Wherever a method is named below, the value is a machine-learned estimate of what it would give, not a calculation or measurement. Some random noise has been added.

If ML-estimated r2SCAN is used for one Cu atom in an interstitial position at the Si(001) face beneath a layer of amorphous Ta0.6Si0.4O2.3 (remark: an idealized interface; a learned potential made the glass), the resulting interfacial segregation energy is about -0.2 eV.
Evaluating the interfacial work of separation (both surfaces relaxed, impurity retained by the one that binds it more strongly) for Ta(110)/Ni2Si(100) (Co2Si structure) with 1.3e15 B atoms per square centimetre between film and substrate (remark: not checked against measurements) with ML-estimated r2SCAN gives about 3.9 J/m².
We consider Co at a site normally held by Si and the W interstitial side by side in ZrSiO4 (I41/amd), for which the ML-estimated HSE06 neutral binding energy (referenced to the two isolated neutral defects, positive if pairing is favoured) is 6.7 eV.
For reference, the ML-estimated r2SCAN segregation energy (dopant energy at the best interface site minus that inside the semiconductor) for the amorphous La0.8Si0.2O1.6/Si(001) interface with the Cr_i defect (remark: an idealized interface; a learned potential made the glass) is -0.7 eV.
